Learned estimates of DFT results for materials that may not exist (not calculations):

Within ML-r2SCAN meta-GGA, ZrGa deposited on GaP(100) is found to have an interface energy per unit area of 0.0 J m-2.

Within ML-r2SCAN meta-GGA, Hf<sub>5</sub>Ga<sub>3</sub> deposited on GaN(000-1) is found to have an interface energy per unit area of -0.4 J m-2.

Within ML-r2SCAN meta-GGA, Pt7Cu on β-Ga2O3(001) is found to have an interface energy per unit area of 1.9 J m-2.

VRh deposited on InAs(100) was studied in ML-r2SCAN meta-GGA, where its interface energy per unit area equals 0.5 J m-2.